Values estimated by a neural network for possibly hypothetical materials

We ran ML-r2SCAN+rVV10 with HSE06 band edges on a chlorine dopant on a sulfur site (Cl_{S}) in MnS2 (space group R-3m, no. 166) (in the growth that favours it most) (remark: further charges may be stable) and found that its E_form (EF at midgap) is 0.48 eV.
When a tin dopant on an indium site (Sn_{In}) in InSbO4 (space group P21/c, no. 14) (in the growth that favours it most) is calculated with ML-r2SCAN with HSE06 band edges (remark: further charges may be stable), the E_form (EF at midgap) is -1.37 eV.